amorphous Ge13B4Te56Se27; ML-r2SCAN with HSE06's shift (remark: a learned potential made the glass; this method failed a lab check); predicted Tauc band gap: 0.82 eV
NaAlO2 (space group R-3m); ML-DFT-r2SCAN; predicted VBM–CBM gap: 6.14 eV
(IO)2SO4 bilayer; ML-r2SCAN+rVV10 (remark: this method failed a lab check); work of adhesion: 0.266 J m⁻²
(10-10) Co3MnO8 surface (space group P6_3mc); an ML model of the study of adsorption in HSE06 (starting from r2SCAN's structures); E_ads of OH (HSE06): 1.39 eV
InZr4S8 (space group R-3m); ML-r2SCAN+rVV10 (remark: without LO-TO splitting); highest Γ-point phonon frequency: 338 cm⁻¹
Ac6Co4O9Cl (space group Cm); ML-r2SCAN+U; predicted VBM–CBM gap: 0.27 eV
GaS (space group P6_3/mmc), Se_S, in the growth that favours it most; ML-r2SCAN+rVV10 with HSE06 band edges (remark: further charges may be stable); energy of defect formation with the Fermi level at the gap centre: 0.02 eV
orthorhombic BaAg2 (112) on an orthorhombic SrV2O6 (101) substrate; ML-r2SCAN+rVV10 (remark: this method failed a lab check); interfacial work of separation: 1.30 J m⁻²
amorphous SiO2/HfO2 with an oxide layer of 75% Al and 25% Sc; ML-DFT-r2SCAN (remark: a learned potential made the glass; this method failed a lab check; the HfO2 is largely crystalline); ΔVth: 0.070 V
fcc Li, dilute Ru impurity; ML-DFT-r2SCAN; ΔH_sol (elemental solute reference): 0.64 eV
glassy Al0.51Si0.41Ta0.08Ox; an ML model of a learned potential; ρ: 2.98 g/cc
(001) Na6InAs3 surface (space group P2_1/c); ML-r2SCAN+rVV10; IP: 3.05 eV
CsLuZnO3 (space group Cmcm); ML-r2SCAN+rVV10; hole effective mass: 2.14 m_e
glassy aluminum strontium oxynitride (Al0.74Sr0.26O0.743N0.418); ML-DFT-HSE06 (remark: a learned potential made the glass); predicted electronic gap counting tail states: 3.46 eV
Fe2NbGe (space group F-43m), migration of the iron vacancy, path: the easiest; ML-r2SCAN on a learned potential's paths; migration energy ΔEm: 1.09 eV
(201) Zr5TiN2 surface (space group Pmma); an ML model of the study of adsorption in HSE06 (starting from r2SCAN's structures); hybrid-DFT (HSE06) adsorption energy for *O: -3.64 eV
Nb2AsO6 (space group C2/m); ML-r2SCAN+U and HSE06; static dielectric constant κ: 40.4
glassy Al0.39Ta0.37Si0.16Nb0.08Ox; ML-DFT-r2SCAN (remark: a learned potential made the glass); static dielectric constant: 10.7
Bi23MoSbAs7Se24 (space group Cm); ML-DFT-HSE06; ε_inf: 16.6
Nb3Ge (space group P4_2/n), Ge_Nb–Nb_Ge double antisite, charge: 0; ML-DFT-r2SCAN; antisite pair formation energy (nearby sites): 2.85 eV
Ta7NbNiRh (space group P-6m2); ML-DFT-r2SCAN; predicted VBM–CBM gap: 0.00 eV
Rb4ZnTe9O22 (space group I-42d); ML-DFT-r2SCAN; hole effective mass: 6.8 m_e
LaAl0.75Lu0.25O3/BaSn0.5Ge0.5O3 on SrHf0.25Ti0.75O3(001); an ML model of a dielectric-dependent hybrid+SOC (remark: this method failed a lab check); valence band lineup (LaAl0.75Lu0.25O3 measured from BaSn0.5Ge0.5O3): 0.48 eV
CsNa2Zn3H18Ir3 (space group P312), temperature: 300; ML-DFT-r2SCAN; r2SCAN-BTE orientationally averaged lattice thermal conductivity at 300 K in the isotopically pure limit: 1.47 W/(m·K)